Cs4ZrHg9Sb2Cl22 (space group P6322) | ML-hybrid DFT (HSE06) | estimated band gap 2.85 eV
monoclinic SrCaB₂O₅ (space group P2₁/c) | ML-hybrid DFT (HSE06) | estimated band gap 6.57 eV
orthorhombic sodium trisulfide (space group Cmc2₁) | ML-hybrid DFT (HSE06) | estimated band gap 2.18 eV
Sr2OS (space group C2/c) | ML-DD-r2SCANH with spin-orbit coupling | estimated band gap 4.94 eV
rhombohedral CsYMg₆S₈ (space group R3̄m) | ML-hybrid DFT (HSE06) | estimated band gap 3.47 eV
orthorhombic sulfuric anhydride (space group P2₁2₁2₁) | ML-hybrid DFT (HSE06) | estimated band gap 7.32 eV
triclinic C₆H₉ClBr₄O₅ (space group P1̄) | ML-hybrid DFT (HSE06) | estimated band gap 4.53 eV
monoclinic Cu₄Al₇SbO₁₆ (space group P2/m) | ML-PBE0 | estimated band gap 2.12 eV